Estimated by a model fitted to DFT

ML-estimated r²SCAN run on zinc-blende BAs, migration of the Cr interstitial, charge state +2 finished: migration barrier = 2.03 eV
ML-HSE run on polar orthorhombic HfO₂, S–vacancy pair moving on the O sublattice, charge state -2 finished: migration barrier = 3.51 eV
ML-estimated HSE run on AlN, migration of the Se interstitial, charge state 0 finished: migration barrier = 1.46 eV
estimated r²SCAN run on bixbyite Y₂O₃, As–vacancy pair moving on the O sublattice, charge state +1 finished: migration barrier = 2.11 eV
estimated r²SCAN run on SiC (space group P63mc), N migration by the interstitial mechanism, 4H, charge +3 finished: migration barrier = 2.21 eV
surrogate HSE run on tetragonal ZrO₂, migration of the Ru interstitial, charge state +2 finished: migration barrier = 2.86 eV
ML-HSE run on CdTe, Nb–vacancy pair moving on the Cd sublattice, charge state +1 finished: migration barrier = 1.55 eV
ML-r²SCAN run on AlAs, migration of the Pd interstitial, charge state 0 finished: migration barrier = 0.42 eV
estimated HSE run on InP, migration of the He interstitial, charge state 0 finished: migration barrier = 0.83 eV
ML-estimated r²SCAN run on rhombohedral LiTaO₃, migration of the Te interstitial, charge state +6 finished: migration barrier = 4.11 eV
estimated r²SCAN run on orthorhombic YF₃, migration of the Ta interstitial, charge state +2 finished: migration barrier = 1.71 eV
estimated r²SCAN run on rock-salt TiC, In–vacancy pair moving on the C sublattice finished: migration barrier = 5.53 eV
surrogate r²SCAN run on ZnO, migration of the Ba interstitial, charge state +2 finished: migration barrier = 0.74 eV
estimated HSE run on Si, W–vacancy pair moving on the Si sublattice, charge state +2 finished: migration barrier = 2.07 eV
estimated r²SCAN run on GaSb, migration of the Si interstitial, charge state 0 finished: migration barrier = 0.58 eV
ML-estimated r²SCAN run on wurtzite BeO, Ga–vacancy pair moving on the Be sublattice, charge state -1 finished: migration barrier = 2.02 eV
surrogate HSE run on Ga2O3 (space group C2/m), Fe migration by the interstitial mechanism, β-phase, charge +4 finished: migration barrier = 0.89 eV
ML-estimated HSE run on zinc-blende ZnS, migration of the F interstitial, charge state +1 finished: migration barrier = 1.8 eV
surrogate r²SCAN run on Sc2O3 (space group Ia-3), Co migration by the interstitial mechanism, bixbyite, charge 0 finished: migration barrier = 0.73 eV
estimated r²SCAN run on WC-type TaN, Y–vacancy pair moving on the N sublattice finished: migration barrier = 4.69 eV
ML-r²SCAN run on Al2O3 (space group C2/m), I migration by the interstitial mechanism, θ-phase, charge +1 finished: migration barrier = 0.48 eV
surrogate r²SCAN run on ZnTe, S–vacancy pair moving on the Te sublattice, charge state -2 finished: migration barrier = 2.25 eV
ML-predicted r²SCAN run on ordered crystalline InGaZnO₄, migration of the Fe interstitial, charge state +1 finished: migration barrier = 0.43 eV
surrogate r²SCAN run on GaP, migration of the Pd interstitial, charge state +2 finished: migration barrier = 0.93 eV
ML-r²SCAN run on diamond-cubic C, Cr–vacancy pair moving on the C sublattice, charge state -2 finished: migration barrier = 7.69 eV
ML-HSE run on ZnSe, migration of the S interstitial, charge state 0 finished: migration barrier = 0.76 eV
ML-estimated r²SCAN run on cuprite Cu₂O, migration of the La interstitial, charge state +3 finished: migration barrier = 0.81 eV
surrogate r²SCAN run on fluorite-type CaF₂, migration of the Si interstitial, charge state +4 finished: migration barrier = 2.33 eV
estimated HSE run on GeO2 (space group P42/mnm), Ga migration by the vacancy mechanism, rutile, on Ge's site, paired with a vacancy of Ge, charge -5 finished: migration barrier = 2.55 eV
ML-r²SCAN run on ordered zinc-blende Si₀.₅Ge₀.₅, migration of the vanadium interstitial, charge state 0 finished: migration barrier = 1.44 eV
surrogate r²SCAN run on bixbyite In₂O₃, migration of the Se interstitial, charge state +6 finished: migration barrier = 1.98 eV
estimated HSE run on hexagonal BN, Se–vacancy pair moving on the N sublattice, charge state +2 finished: migration barrier = 5.7 eV